Neural-network predictions for materials that may not exist (not first-principles results)

| formula | space group | case | method | remark | result |
|---|---|---|---|---|---|
| PbSn0.5Ti0.5O3/KTaO3 on SrSn0.5Ti0.5O3(001) | - | - | an ML model of a dielectric-dependent hybrid + spin-orbit coupling | this method failed a lab check | hole barrier from the first layer into the second 0.9 eV |
| aluminum niobium boride (AlNbB₃) | Cmcm, orthorhombic | (111)-oriented surface | ML-r2SCAN | - | work function 4.3 eV |
| glassy Si–Ca–B–O–N (35 at.% Si, 3.7 at.% Ca, 2 at.% B, 24.3 at.% O and 35 at.% N) | - | - | ML-r2SCAN | a learned potential made the glass | static dielectric constant 7.5 |
| glassy Hf₂₄.₁Y₆.₉Ta₁.₇Al₁.₇O₆₅.₅ | - | - | ML-r2SCAN+rVV10 | a learned potential made the glass | formation energy -3.7 eV/atom |
| Sr₃Ge₂Pt₂O₁₂ | Fd-3m, cubic | - | ML-r2SCAN | - | estimated band gap 0.0 eV |
| Rb6Si2O7 | P21/c | - | ML-r2SCAN | - | electronic permittivity 2.5 |
| Al₂Ge₂O₅(OH)₄ | P1, triclinic | - | ML-HSE06 | - | electronic permittivity 2.6 |
| SrₓCa₁₋ₓHfO₃ (x = 0.5)–BiScₓLu₁₋ₓO₃ (x = 0.5) heterointerface, pseudomorphic on KNbO₃(001) | - | - | an ML model of a dielectric-dependent hybrid + spin-orbit coupling | this method failed a lab check | electron barrier from the first layer into the second -1.5 eV |
| ScCoGa₃ intermetallic | Pnma, orthorhombic | - | ML-r2SCAN | - | formation energy -0.4 eV/atom |
| a-SiO₂/BeO_x/a-HfO₂ (3.6×10¹⁴ Be atoms/cm² in the interlayer) | - | - | ML-r2SCAN | a learned potential made the glass; this method failed a lab check; the HfO2 is largely crystalline | threshold shift 0.05 V |
| amorphous In62Hf38 oxide | - | - | ML-r2SCAN+rVV10 | a learned potential made the glass | formation energy -2.6 eV/atom |
| cerium thorium sulfide (Ce₂ThS₅) | Pnma, orthorhombic | Nb-for-Th substitution | ML-r2SCAN with HSE06 band edges | further charges may be stable | transition level above valence band (0/-1) 1.6 eV |
| amorphous Fe91Ta9 oxide | - | - | ML-r2SCAN with HSE06's shift | a learned potential made the glass; this method failed a lab check | estimated Tauc gap 3.9 eV |
| glassy Mg–Si–O–N (37.1 at.% Mg, 10.5 at.% Si, 41.5 at.% O and 11 at.% N) | - | - | an ML model of a learned potential | - | density 2.9 g/cm³ |
| β-(AlₓIn₁₋ₓ)₂O₃ (x = 0.75)–β-Ga₂O₃ heterointerface, pseudomorphic on β-Al₀.₂₅Ga₁.₇₅O₃(001) | - | - | an ML model of a dielectric-dependent hybrid + spin-orbit coupling | this method failed a lab check | electron barrier from the first layer into the second -0.8 eV |
| W2B on 6H-SiC(0001) | - | - | ML-r2SCAN | - | interface energy 2.9 J/m² |